Surrogate-model predictions.

crystal  theory  remark  result
Si(100)/Ni2In3 interface, with interfacial Bi  ML-DFT-r2SCAN  -  interfacial energy γ 0.88 J m⁻²
Ti0.51Hf0.28Sr0.13Ta0.08O1.91 glass  ML-r²SCAN with HSE06's shift  a learned potential made the glass; this method failed a lab check  estimated E_Tauc 4.28 eV